Estimates, from a fitted model

# ML-estimated formation energy [eV/atom]; ML-estimated highest optical phonon frequency [wavenumbers]; ML-estimated indentation hardness [HV]; ML-estimated Debye characteristic temperature [K]
SnP₂, -0.13 390 375 308
Cu₄N₃, 0.42 810 360 320
Hf₈O₇, -2.75 510 1539 411
Sc₂Ge₂Pb₂O₉, -2.40 850 579 361
YSi₃IO₇, -3.07 1200 691 368
Hf15Ti3AlPb9, -0.33 260 424 211
WNCl3, -0.78 1000 160 142
LuAg₅, -0.18 190 203 216